Properties predicted by machine learning for materials that may not exist:

compound, theory, remark, EWF [eV]
"largely disordered Zr3Ni/a-HfSiO4, interfacial oxygen 2 nm⁻²", ML-r2SCAN, a learned potential made the glass; this method failed a lab check, 3.9
Pb3Mo/a-SiO2, ML-r2SCAN, a learned potential made the glass; this method failed a lab check, 3.9
crystalline TaWC2 on amorphous SiO2, ML-r2SCAN, a learned potential made the glass; this method failed a lab check, 4.1
largely disordered MgRu/a-HfSiO4, ML-r2SCAN, a learned potential made the glass; this method failed a lab check, 3.9
Ni3Ta/a-Al2O3, ML-r2SCAN, a learned potential made the glass; this method failed a lab check, 4.2
VY on amorphous HfO2, ML-r2SCAN, a learned potential made the glass; this method failed a lab check, 3.3
"crystalline IrMo/a-Al2O3, interfacial oxygen 4.5 nm⁻²", ML-r2SCAN, a learned potential made the glass; this method failed a lab check, 5.2
"PbTi/a-ZrO2, interfacial oxygen 2 nm⁻²", ML-r2SCAN, a learned potential made the glass; this method failed a lab check, 3.8
W3V/a-SiO2, ML-r2SCAN, a learned potential made the glass; this method failed a lab check, 4.1
Pt3W/a-Al2O3, ML-r2SCAN, a learned potential made the glass; this method failed a lab check, 5.0
Tl3W/a-SiO2, ML-r2SCAN, a learned potential made the glass; this method failed a lab check, 3.7
crystalline NbZr/a-Al2O3, ML-r2SCAN, a learned potential made the glass; this method failed a lab check, 3.7
Al3Y on amorphous Al2O3, ML-r2SCAN, a learned potential made the glass; this method failed a lab check, 3.6
crystalline TaZr/a-HfO2, ML-r2SCAN, a learned potential made the glass; this method failed a lab check, 3.6
"crystalline TiZrC2/a-HfSiO4, interfacial oxygen 7 nm⁻²", ML-r2SCAN, a learned potential made the glass; this method failed a lab check, 4.0
TaC on amorphous Al2O3, ML-r2SCAN, a learned potential made the glass; this method failed a lab check, 3.8